Machine-learning estimates, not calculations

formula; method; remark; result
I4/mmm HfH2(112) on Pm-3m ZrIr3(110); ML-r2SCAN+rVV10; -; work of separation (WoS) 4.16 J/m^2
Fm-3m Ni(111) on Cmcm ScGe2(010); ML-r2SCAN+rVV10; -; work of separation (WoS) 3.66 J/m^2
Fm-3m Yb(111)/P63/mmc Ru(0001); ML-r2SCAN+rVV10; -; work of separation (WoS) 3.27 J/m^2
Pnma FeB(110) on Cmcm BaZnOS(010); ML-r2SCAN+rVV10; this method failed a lab check: work of separation; work of separation (WoS) 0.86 J/m^2
R-3m RbLaSe2(0001)/R-3m RbLuO2(10-14); ML-r2SCAN+rVV10; -; work of separation (WoS) 0.42 J/m^2
P63/mmc Cd(0001)/Pnma MoO3(100); ML-r2SCAN+rVV10; this method failed a lab check: work of separation; work of separation (WoS) 0.54 J/m^2
Pm-3m SrMg(111)/R-3c LaAlO3(0001); ML-r2SCAN+rVV10; this method failed a lab check: work of separation; work of separation (WoS) 1.02 J/m^2
Fm-3m NbC(100) on Pnma Cr3C(010); ML-r2SCAN+rVV10; -; work of separation (WoS) 4.62 J/m^2
Cmcm ScGe(111)/Fm-3m ZrC(100); ML-r2SCAN+rVV10; -; work of separation (WoS) 1.98 J/m^2
P4/nmm ZrSiS(001)/P-3m1 CaMg2N2(0001); ML-r2SCAN+rVV10; this method failed a lab check: work of separation; work of separation (WoS) 0.71 J/m^2
Pm-3m VIr3(100) on R-3m Ba2NF(10-14); ML-r2SCAN+rVV10; this method failed a lab check: work of separation; work of separation (WoS) 2.22 J/m^2
P4/mmm NbIr(101)/I41/amd CaCrO4(100); ML-r2SCAN+rVV10; this method failed a lab check: work of separation; work of separation (WoS) 2.11 J/m^2
Fm-3m GdSb(100) on Pm-3m HfRu(100); ML-r2SCAN+rVV10; -; work of separation (WoS) 3.46 J/m^2
Fm-3m Ni(110)/Pm-3m HfIr3(110); ML-r2SCAN+rVV10; -; work of separation (WoS) 4.25 J/m^2
C2/m Ni3Sn4(100)/R-3m KErTe2(10-14); ML-r2SCAN+rVV10; this method failed a lab check: work of separation; work of separation (WoS) 1.09 J/m^2
Cmcm TaB(010)/P42/nmc HfO2(001); ML-r2SCAN+rVV10; this method failed a lab check: work of separation; work of separation (WoS) 2.94 J/m^2
Sr(001) in contact with LaOCl(001) (matlockite type); ML-r2SCAN+rVV10; this method failed a lab check: a work of adhesion's change between two substrates; interfacial cleavage energy 0.36 J/m^2
Fm-3m Ir(111)/Pm-3m Cu3Au(100); ML-r2SCAN+rVV10; -; work of separation (WoS) 4.29 J/m^2
Im-3m Mo(100)/Pm-3m Ca3BiN(100); ML-r2SCAN+rVV10; this method failed a lab check: work of separation; work of separation (WoS) 1.69 J/m^2
P63/mmc ZrNi3(10-11)/P63/mmc Ru(0001); ML-r2SCAN+rVV10; -; work of separation (WoS) 4.31 J/m^2
Fd-3m LaMg2(111)/P6/mmm TiB2(0001); ML-r2SCAN+rVV10; -; work of separation (WoS) 4.35 J/m^2
Fm-3m Co(100) on Fd-3m La2Sn2O7(100); ML-r2SCAN+rVV10; this method failed a lab check: work of separation; work of separation (WoS) 1.46 J/m^2
P63/mmc GaS(0001)/R-3m TlSbTe2(11-20); ML-r2SCAN+rVV10; -; work of separation (WoS) 0.24 J/m^2
Pbcn W2C(101)/Pm-3m YAg(100); ML-r2SCAN+rVV10; -; work of separation (WoS) 4.16 J/m^2
P63/mmc Mg(10-10)/I4/mmm NbGa3(001); ML-r2SCAN+rVV10; -; work of separation (WoS) 2.23 J/m^2
Fm-3m Al(111)/P-3m1 TiSe2(0001); ML-r2SCAN+rVV10; -; work of separation (WoS) 0.78 J/m^2
Cmce CoGe2(201)/P63/mmc WS2(0001); ML-r2SCAN+rVV10; this method failed a lab check: work of separation; work of separation (WoS) 0.57 J/m^2
I4/mcm W5Si3(101)/Im-3m Nb(110); ML-r2SCAN+rVV10; -; work of separation (WoS) 4.54 J/m^2
Im-3m Li(100) on Fm-3m NbN(100); ML-r2SCAN+rVV10; -; work of separation (WoS) 1.61 J/m^2
R-3m Ba2NF(0001)/Immm Sr2PdO3(001); ML-r2SCAN+rVV10; -; work of separation (WoS) 0.63 J/m^2
R-3m MgAl2Se4(0001)/P63mc CdBr2(0001); ML-r2SCAN+rVV10; -; work of separation (WoS) 0.23 J/m^2
I4/mcm Fe2B(101) on Fm-3m PaAs(100); ML-r2SCAN+rVV10; -; work of separation (WoS) 3.45 J/m^2